Surrogate-model predictions

With ML-predicted r2SCAN+rVV10, we obtain for titanium diselenide (0001)/RbLaSe2(11-20) (remark: this method failed a lab check: work of separation) a work of separation of 0.4 J/m^2.
With ML-predicted r2SCAN+rVV10, we obtain for R-3c InBO3(10-14) on Pbca HfO2(010) a work of separation of 1.9 J/m^2.
Calculations on P6/mmm ScB2(0001) on P-3m1 Ag2BaS2(0001) with ML-predicted r2SCAN+rVV10 (remark: this method failed a lab check: work of separation) yield a work of separation of 1.9 J/m^2.
Calculations on YAg(111)/Hf3Ge2(100) with ML-predicted r2SCAN+rVV10 yield a work of separation of 2.7 J/m^2.
With ML-predicted r2SCAN+rVV10, we obtain for zirconium trialuminide (001)/silver zinc tin sulfide (110) (remark: this method failed a lab check: work of separation) a work of separation of 1.4 J/m^2.
With ML-predicted r2SCAN+rVV10, we obtain for 6H SiC(0001)A on Fm-3m SrSe(100) a work of separation of 0.9 J/m^2.
Calculations on R-3m CuAlO2(11-20) on Pm-3m CsPbBr3(110) with ML-predicted r2SCAN+rVV10 yield a work of separation of 0.6 J/m^2.
With ML-predicted r2SCAN+rVV10, we obtain for R-3m CdCN2(01-12) on F-43m TmNiSb(110) a work of separation of 1.2 J/m^2.
With ML-predicted r2SCAN+rVV10, we obtain for aluminum antimonide (110)/potassium manganese fluoride (100) a work of separation of 0.9 J/m^2.
With ML-predicted r2SCAN+rVV10, we obtain for zirconium digermanide (010)/Nb3Te4(10-10) a work of separation of 1.9 J/m^2.
With ML-predicted r2SCAN+rVV10, we obtain for ZrPtGe(100)/aluminum(110) a work of separation of 3 J/m^2.
Calculations on thorium(100)/silica(101) [P41212] with ML-predicted r2SCAN+rVV10 (remark: this method failed a lab check: work of separation) yield a work of separation of 2.7 J/m^2.
With ML-predicted r2SCAN+rVV10, we obtain for Cmcm ScGe(111) on P4/mmm BaNb4O6(100) a work of separation of 2.5 J/m^2.
Calculations on barium hydride bromide (001)/HgCdTe2(001) [zincblende (100)] with ML-predicted r2SCAN+rVV10 yield a work of separation of 0.4 J/m^2.
With ML-predicted r2SCAN+rVV10, we obtain for titanium(0001)/CuPN2(100) (remark: this method failed a lab check: work of separation) a work of separation of 4.6 J/m^2.
Calculations on Cr5B3(112)/copper antimony disulfide (001) with ML-predicted r2SCAN+rVV10 (remark: this method failed a lab check: work of separation) yield a work of separation of 3.2 J/m^2.
With ML-predicted r2SCAN+rVV10, we obtain for the iridium(001)–Mo-terminated cubic perovskite-structured strontium molybdate(IV) (001) interface (remark: this method has passed no lab check, and failed one on pairs that react) a work of separation of 3.2 J/m^2.
With ML-predicted r2SCAN+rVV10, we obtain for silicon(110)/yttrium platinum antimonide (110) a work of separation of 2.1 J/m^2.
Calculations on palladium(111)/SrCuAs(10-12) with ML-predicted r2SCAN+rVV10 (remark: this method failed a lab check: work of separation) yield a work of separation of 2.5 J/m^2.
With ML-predicted r2SCAN+rVV10, we obtain for platinum(111)/calcium(110) a work of separation of 3.9 J/m^2.
With ML-predicted r2SCAN+rVV10, we obtain for Fm-3m LaSe(100) on F-43m InP(110) (remark: this method failed a lab check: work of separation) a work of separation of 1.2 J/m^2.
With ML-predicted r2SCAN+rVV10, we obtain for magnesium silicide (110)/germanium monosulfide (001) a work of separation of 0.8 J/m^2.
With ML-predicted r2SCAN+rVV10, we obtain for Nb3Te(111)/Nb3Au(100) a work of separation of 4.1 J/m^2.
With ML-predicted r2SCAN+rVV10, we obtain for Sr3SiO(001)/strontium titanate (110) a work of separation of 1.1 J/m^2.